Output of a DFT surrogate for real and hypothetical materials (not simulated directly):

When a neutral strontium vacancy (V$_{\mathrm{Sr}}$) in SrPdSi (P2$_{1}$3) (Sr-rich) is calculated with ML-r2SCAN, the defect formation energy is 3.34 eV.
We ran ML-r2SCAN on a neutral oxygen vacancy (V$_{\mathrm{O}}$) in Mn$_{3}$In$_{2}$Te$_{3}$O$_{18}$ (R32) (O-rich) and found that its defect formation energy is 2.47 eV.
We ran ML-r2SCAN on a neutral scandium vacancy (V$_{\mathrm{Sc}}$) in ZnScAlO$_{4}$ (Imma) (Sc-rich) and found that its defect formation energy is 13.73 eV.
When a neutral Pt vacancy in PtSbSe (P213) (Pt-rich) is calculated with ML-r2SCAN, the defect formation energy is 0.90 eV.
We ran ML-r2SCAN on a neutral barium vacancy (V$_{\mathrm{Ba}}$) in BaAl$_{2}$O$_{4}$ (R$\bar{3}$m) (Ba-rich) and found that its defect formation energy is 9.85 eV.
We ran ML-r2SCAN on a neutral platinum vacancy (V$_{\mathrm{Pt}}$) in CaPt(BO$_{3}$)$_{2}$ (R$\bar{3}$) (Pt-rich) and found that its defect formation energy is 7.65 eV.
When a neutral selenium vacancy (V$_{\mathrm{Se}}$) in CuGaHfSe$_{3}$ (Cmcm) (Se-rich) is calculated with ML-r2SCAN, the defect formation energy is 2.83 eV.
We ran ML-r2SCAN on a neutral arsenic vacancy (V$_{\mathrm{As}}$) in Ga$_{2}$AsP (R3m) (As-rich) and found that its defect formation energy is 3.76 eV.
We ran ML-r²SCAN+rVV10 on a neutral hydrogen vacancy (V$_{\mathrm{H}}$) in BaB$_{2}$O(OH)$_{6}$·2H$_{2}$O (P$\bar{1}$) (H-rich) and found that its defect formation energy is 2.76 eV.
When a neutral oxygen vacancy (Vac$_{\mathrm{O}}$) in Ca$_{10}$VO$_{4}$(SbO$_{4}$)$_{5}$F$_{2}$ (Pm) (O-rich) is calculated with ML-r2SCAN, the defect formation energy is 2.85 eV.
We ran ML-r2SCAN on a neutral phosphorus vacancy (V$_{\mathrm{P}}$) in Na$_{2}$HPO$_{3}$ (P2$_{1}$/c) (P-rich) and found that its defect formation energy is 8.05 eV.
When a neutral tellurium vacancy (V$_{\mathrm{Te}}$) in Co$_{3}$Te$_{4}$ (R$\bar{3}$) (Te-rich) is calculated with ML-r2SCAN, the defect formation energy is 2.07 eV.